Compound; Symmetry; Case; Theory; Remark; VBM depth below vacuum [eV]
rhombohedral ErNaSe2; R-3m; (10-11) surface, from the bulk band edges; ML-r2SCAN+rVV10; 4f levels left out; 5.20
orthorhombic Bi2BaO4; Pmmn; (100) surface, from the bulk band edges; ML-HSE06 hybrid DFT; -; 5.32
orthorhombic CsSeCN; Pnma; (101) surface, from the bulk band edges; ML-HSE06 hybrid DFT; -; 5.87
BiRhO3; Pnma; (100) surface, from the bulk band edges; ML-HSE06 hybrid DFT; -; 5.58
Ca2BiInO6; R-3; (10-11) surface, from the bulk band edges; ML-r2SCAN meta-GGA; -; 5.53
AlTiV2O6; R3; (11-26) surface, from the bulk band edges; ML-HSE06 hybrid DFT; -; 4.71
tetragonal Na3O3N; I4cm; (102) surface, from the bulk band edges; ML-r2SCAN meta-GGA; -; 2.99
Ba2La(CO3)3F; P21/m; (013) surface, from the bulk band edges; ML-r2SCAN meta-GGA; -; 6.10
monoclinic ZnPbP2O7; P21/c; (011) surface, from the bulk band edges; ML-r2SCAN meta-GGA; -; 7.28
orthorhombic WMg3N4; Pmn21; (010) surface, from the bulk band edges; ML-HSE06 hybrid DFT; -; 5.68
orthorhombic Li2SO4; Fddd; (001) surface, from the bulk band edges; ML-r2SCAN meta-GGA; -; 7.90
orthorhombic ZnYCsSe3; Cmcm; (011) surface, from the bulk band edges; ML-r2SCAN+rVV10; -; 5.25
AlAs; F-43m; (110) surface, from the bulk band edges; ML-HSE06 hybrid DFT; -; 5.78
triclinic NbFe2MgO6; P1; (10-1) surface, from the bulk band edges; ML-r2SCAN+U; -; 5.11
cubic SnLu2S4; Fd-3m; (111) surface, from the bulk band edges; ML-HSE06 hybrid DFT; -; 4.60
Sb2B4O8(C2O4); P1; (20-1) surface, from the bulk band edges; ML-HSE06 hybrid DFT; -; 7.71
Cs2ZnO2; I4/mmm; (001) surface, from the bulk band edges; ML-HSE06 hybrid DFT; -; 3.20
triclinic Ba2SbS4; P-1; (100) surface, from the bulk band edges; ML-HSE06 hybrid DFT; -; 5.05
NaMgBi; Pbca; (010) surface, from the bulk band edges; ML-HSE06 hybrid DFT; -; 3.54
monoclinic K2PtC2O6; C2/m; (100) surface, from the bulk band edges; ML-r2SCAN meta-GGA; -; 4.10
triclinic WPr6K3N5O6; P-1; (-221) surface, from the bulk band edges; ML-HSE06 hybrid DFT; 4f levels left out; 3.54
Rb3KTiO4; P21/c; (001) surface, from the bulk band edges; ML-HSE06 hybrid DFT; -; 4.04
K10CaH6S11O32; C2/m; (31-1) surface, from the bulk band edges; ML-r2SCAN meta-GGA; -; 6.12
Sr2AlAsSe5; Cmc21; (010) surface, from the bulk band edges; ML-HSE06 hybrid DFT; -; 6.07
orthorhombic WIrYO6; Pna21; (100) surface, from the bulk band edges; ML-r2SCAN meta-GGA; -; 5.16
rhombohedral LuCsS2; R-3m; (0001) surface, from the bulk band edges; ML-HSE06 hybrid DFT; -; 2.02
tetragonal Bi2DyO4Cl; P4/mmm; (113) surface, from the bulk band edges; ML-r2SCAN meta-GGA; 4f levels left out; 5.97
orthorhombic LaC3N5; P212121; (010) surface, from the bulk band edges; ML-r2SCAN meta-GGA; -; 6.43
orthorhombic InBiBa2S5; Pnma; (210) surface, from the bulk band edges; ML-r2SCAN+rVV10; -; 5.38
tetragonal PtPdSmF9; P42/mnm; (211) surface, from the bulk band edges; ML-r2SCAN meta-GGA; 4f levels left out; 7.66
monoclinic TaMgLaCaO6; Pc; (010) surface, from the bulk band edges; ML-HSE06 hybrid DFT; -; 7.65
Zn3Ga4Ge3B3As13; Cm; (010) surface, from the bulk band edges; ML-HSE06 hybrid DFT; -; 5.01